compound	theory	unrelaxed work of separation W_sep [J m-2]
monolayer MoSi2N4 on ZrC(100)	ML-r2SCAN+rVV10	0.39